# Machine-learning estimates for known or invented materials

[ML-r2SCAN] NaTl2BF6 [Fm-3m], (100) surface: VBM depth below vacuum = 7.12 eV
[ML-r2SCAN] (10-11) rhombohedral Bi6TeO12 surface [No. 148]: VBM depth below vacuum = 5.56 eV
[ML-r2SCAN+rVV10] (10-11) hexagonal cesium barium phosphide CsBaP surface [No. 194]: VBM depth below vacuum = 1.75 eV
[ML-r2SCAN+rVV10] RbIF4 [I4/mcm], (100) surface: VBM depth below vacuum = 6.81 eV